Surrogate-model predictions for known or invented materials (not simulated directly).

WMgTeSe₃ [P3m1]
functional: ML-r2SCAN+rVV10
bulk modulus K: 36 GPa

InScO3 [Pnma], (100) surface
functional: ML-r2SCAN meta-GGA
γ_surf: 1.3 J m⁻²

interface between a-Tm₀.₇Al₀.₃O₀.₉₁N₀.₃₉ and monolayer WSe₂
functional: ML-r2SCAN with hybrid band edges
remark: a learned potential made the glass; this method failed a lab check; 4f levels left out
CBM of Tm₀.₇Al₀.₃O₀.₉₁N₀.₃₉ relative to WSe₂: 2.2 eV

Mg₇Si₇Ag₁₄Bi₂S₃₁ [C2]
functional: ML-r2SCAN+rVV10
me*: 0.8 mₑ

Ba(O₂)₃ [C2/c], for T = 300 K
functional: ML-r2SCAN meta-GGA
κ_lat without phonon-isotope scattering: 1.3 W/(m·K)

Si₃₁P₂Se₃₁S₃₂ [P1]
functional: ML-r2SCAN meta-GGA
predicted bandgap energy: 1.3 eV

amorphous antimony-phosphorus-tellurium-sulfur (2 at.% Sb, 11 at.% P, 36 at.% Te and 51 at.% S)
functional: ML-r2SCAN+rVV10
remark: a learned potential made the glass
Young's modulus of elasticity: 16 GPa

W(110) on BaWO4(101) (scheelite structure)
functional: ML-r2SCAN+rVV10 with HSE06 band edges
Ec − EF at the interface: 1.7 eV

Mn₂₁Ni₆Al₂₅Ge₂ [R-3m], neutral Mn-site vacancy, Mn-rich
functional: ML-r2SCAN meta-GGA
formation energy: 0.2 eV

HfTa₂Nb₃S₁₄ [Cmmm], neutral Nb-site vacancy, Nb-rich
functional: ML-r2SCAN meta-GGA
formation energy: 5.6 eV

hexagonal TiSe(10-10) on top of monoclinic ScTaO₄(110)
functional: ML-r2SCAN+rVV10 with HSE06 band edges
remark: this method failed a lab check
Ec − EF at the interface: 1.2 eV

amorphous silicon-tellurium-sulfur (20 at.% Si, 37 at.% Te and 43 at.% S)
functional: ML-r2SCAN meta-GGA
remark: a learned potential made the glass
static dielectric constant: 11

Nb₃Ga₆B₄Ir₃Cl₂ [P-43m]
functional: ML-r2SCAN meta-GGA
predicted bandgap energy: 0.0 eV

amorphous Sb16As14Se70
functional: ML-r2SCAN+D3
remark: a learned potential made the glass
ΔEf: 0.0 eV/atom

amorphous antimony-tellurium-sulfur (22 at.% Sb, 20 at.% Te and 58 at.% S)
functional: ML-r2SCAN+D3
remark: a learned potential made the glass
predicted energy gap excluding band tails: 1.1 eV

CsCu₅NaP₂ [P4/nmm]
functional: ML-r2SCAN meta-GGA
bulk modulus K: 37 GPa

Ba3CaTa2Ga2O12 [P1]
functional: ML-r2SCAN meta-GGA
me*: 2.1 mₑ

interface between a-Mg₀.₇Sb₀.₃O₁.₄₅ and 4H-SiC
functional: ML-r2SCAN with hybrid band edges
remark: a learned potential made the glass; this method failed a lab check
CBM of Mg₀.₇Sb₀.₃O₁.₄₅ relative to 4H-SiC: -0.7 eV

CaZnGeSe₄ [I-4]
functional: ML-r2SCAN+rVV10
remark: without LO-TO splitting
ω_max(Γ): 287 cm^-1

amorphous Zr72Hf28 oxynitride with 79% N
functional: ML-r2SCAN with HSE06's shift
remark: a learned potential made the glass; this method failed a lab check
predicted Tauc optical gap: 2.7 eV

W₃Pd [Pm-3m]
functional: ML-r2SCAN meta-GGA
plasma frequency ωp: 5.8 eV

Ga₄Si₃Te₃S₂ [R-3m]
functional: ML-r2SCAN+D4
isotropic average of the lattice thermal conductivity tensor at 300 K without isotopic disorder (phonon Boltzmann equation, r2SCAN meta-GGA): 13 W/(m·K)

monolayer MoSi2N4 on CoSi2(110)
functional: ML-r2SCAN+rVV10 with HSE06 band edges
remark: this method failed a lab check
Ec − EF at the interface: 1.1 eV

monolayer HfSe₂ on a ZrTe₂ electrode
functional: ML-r2SCAN+rVV10 with HSE06 band edges
remark: this method failed a lab check
Ec − EF at the interface: 0.3 eV